Within ML-DFT (r2SCAN), CuNaO₁₂U₂V₂ in P2₁ is found to have a me* of 15.5 m_0.

Within ML-DFT (r2SCAN), Al₃As₂C₂EuN₅Ra₄ in P4/ncc is found to have a me* of 0.61 m_0.

Within ML-DFT (r2SCAN), MgO₆Ta₂ in R3 is found to have a me* of 1.85 m_0.

FrMgCl3·6H2O in C2/c was studied in ML-DFT (r2SCAN), where its me* equals 0.43 m_0.

Br₄C₃Cs₂O₅ in P2₁/c was studied in ML-DFT (r2SCAN), where its me* equals 6.0 m_0.

BCs₂KS₃ in Pmmn was studied in ML-r2SCAN+rVV10, where its me* equals 1.57 m_0.

BaCaNiF7 in P21/c was studied in ML-r2SCAN+U+rVV10, where its me* equals 21.1 m_0.

F₆Mg₂Zn in P2₁/c was studied in ML-DFT (r2SCAN), where its me* equals 0.57 m_0.

CaFe2O4-type BaDy₂S₄ was studied in ML-r2SCAN+rVV10, where its me* equals 0.50 m_0.

Within ML-r2SCAN+rVV10, Bi₃Br₂Cl₂InO₄ in Amm2 is found to have a me* of 0.40 m_0.

K3Na(MoO4)2 in P21 was studied in ML-DFT (r2SCAN), where its me* equals 9.6 m_0.

O₆PtSrY₂ in P2₁/c was studied in ML-DFT (r2SCAN), where its me* equals 3.5 m_0.

Within ML-r2SCAN+rVV10, PbPtS₃ in Pnma is found to have a me* of 0.64 m_0.

Within ML-DFT (r2SCAN), B₆Ba₂FO₁₂Rb₃ in P6₃/m is found to have a me* of 0.57 m_0.

Cs₂S₇Se₂TaW₃ in Ama2 was studied in ML-r2SCAN+rVV10, where its me* equals 2.38 m_0.

Within ML-r2SCAN+rVV10, I₅La₃Si in P-1 is found to have a me* of 1.03 m_0.